Properties predicted by machine learning for possibly hypothetical materials (not first-principles results):

| Compound | Symmetry | Case | Theory | Remark | Result |
|---|---|---|---|---|---|
| Na$_7$SbO$_6$ | R3 | antimony on the sodium site (SbNa) | ML-HSE06 | further charges may be stable | transition level above valence band (0/-1) 3.4 eV |
| tetragonal Sr$_4$As$_2$O(001) with a monoclinic YTaO$_4$(001) overlayer | - | - | ML-r²SCAN+rVV10 | this method failed a lab check | work of separation 0.9 J/m² |
| hexagonal GaN(10$\bar{1}$0)/cubic ZnAl$_2$S$_4$(110) heterojunction | - | - | ML-r²SCAN+rVV10 with HSE06 band edges | - | valence offset (film less substrate) 0.2 eV |
| (110)-oriented Mn$_2$ScAl surface | Fm$\bar{3}$m | - | ML-RPBE | - | adsorption energy of H by RPBE -0.7 eV |
| Mo$_6$ZnAl$_5$ | P4/mmm | - | ML-r2SCAN | - | bulk modulus 184 GPa |
| cubic CdSe(110)/orthorhombic LaAsTe(100) heterojunction | - | - | ML-r²SCAN+rVV10 with HSE06 band edges | - | valence offset (film less substrate) -1.3 eV |
| Sr$_2$MgSO$_6$ | C2/m | oxygen vacancy (VO), in the growth that favours it most | ML-r²SCAN with HSE06 band edges | further charges may be stable | formation energy with Fermi level in mid gap 1.7 eV |
| (102)-oriented BiVTeO$_6$ surface | P$\bar{4}$2$_1$m | - | ML-r2SCAN | - | surface energy 0.4 J/m2 |
| vanadium | Im$\bar{3}$m | dilute solid solution of tellurium | ML-r2SCAN | - | heat of solution from its element -0.4 eV |
| Zr$_3$NbFePo$_3$O$_{16}$ | I4$_1$22 | - | ML-r²SCAN+U | - | mean electron mass 11 m_e |
| iridium | Fm$\bar{3}$m | dilute solid solution of copper | ML-r2SCAN | - | heat of solution from its element 0.5 eV |
| Si$_{0.56}$Ta$_{0.36}$Ti$_{0.08}$O$_x$N$_y$ glass (N/(N+O) = 0.21) | - | - | ML-r2SCAN | a learned potential made the glass | predicted gap with tail states 2.5 eV |
| cubic InP(110)/trigonal ZrSe$_2$(0001) heterojunction | - | - | ML-r²SCAN+rVV10 with HSE06 band edges | - | valence offset (film less substrate) 0.2 eV |
| Al$_{0.75}$Ga$_{0.25}$As$_{0.25}$Sb$_{0.75}$/InAlAs (56.25% In) interface on a (001) GaAs substrate | - | - | ML-HSE06 + spin-orbit coupling | this method failed a lab check | hole barrier from the first layer into the second 0.7 eV |
| HfMnGeO$_6$ | P4$_2$/mnm | - | ML-r2SCAN | - | shear modulus 124 GPa |
| Ag$_3$Ni(PO$_4$)$_2$ | C2/m | - | ML-r²SCAN+U | - | predicted band gap 0.0 eV |
| (113)-oriented Hf$_2$V$_2$Ru surface | P4/mmm | - | ML-r2SCAN | - | surface energy 2.3 J/m2 |
| tin monoxide | Pnma | yttrium on the tin site (YSn), in the growth that favours it most | ML-r²SCAN+rVV10 with HSE06 band edges | further charges may be stable | formation energy with Fermi level in mid gap 1.7 eV |
| barium yttrium oxide | Fd$\bar{3}$m | - | ML-r2SCAN | without LO-TO splitting | top optical phonon 560 cm-1 |
| β-(Al$_{0.75}$In$_{0.25}$)$_2$O$_3$/β-Al$_{0.5}$In$_{0.25}$Ga$_{1.25}$O$_3$ interface on a (010) β-In$_{0.25}$Ga$_{1.75}$O$_3$ substrate | - | - | an ML model of a dielectric-dependent hybrid + spin-orbit coupling | this method failed a lab check | hole barrier from the first layer into the second -0.3 eV |
| ordered Ti$_{0.5}$Zr$_{0.5}$O$_2$ | P$\bar{1}$ | Ti_Zr + Zr_Ti antisite pair, charge: 0 | ML-r2SCAN | - | energy to exchange two nearby atoms 0.1 eV |
| Cu$_2$CdSnTe$_3$S | Cm | platinum on the copper site (PtCu) | ML-HSE06 | further charges may be stable | transition level above valence band (+1/0) 0.4 eV |
| InP(001) covered by PtSn | - | - | ML-r2SCAN | - | interface energy 0.8 J/m² |
| K$_2$ZnSi$_2$O$_6$ | C222$_1$ | - | ML-r2SCAN | - | predicted band gap 4.6 eV |
| SrMo$_2$O$_7$ | Cmc2$_1$ | neutral oxygen vacancy (VO), O-rich | ML-r2SCAN | - | defect formation energy 2.6 eV |
| InGa2Se3N | Cc | - | ML-HSE06 | - | predicted band gap 1.8 eV |
| Ca$_2$CuO$_2$Cl | R$\bar{3}$m | - | ML-r2SCAN | - | predicted band gap 3.1 eV |
| (0001)-oriented ordered Sn$_{0.2}$Si$_{0.8}$C surface | P6$_3$mc | - | ML-r²SCAN+rVV10 | - | surface energy 3.0 J/m2 |
| tetragonal KAgO(101)/tetragonal LaOF(100) heterojunction | - | - | ML-r²SCAN+rVV10 with HSE06 band edges | - | valence offset (film less substrate) 1.1 eV |
| Ga$_{51}$Nb$_{17}$Te$_{32}$ glass | - | - | ML-r²SCAN with HSE06's shift | a learned potential made the glass; this method failed a lab check | predicted Tauc gap 1.3 eV |
| ZrSe$_2$ monolayer contacted by Td-WTe$_2$ | - | - | ML-r²SCAN+rVV10 with HSE06 band edges | this method failed a lab check | electron barrier 0.2 eV |
| InP(110) covered by RhSn$_2$ | - | - | ML-r2SCAN | - | interface energy 0.8 J/m² |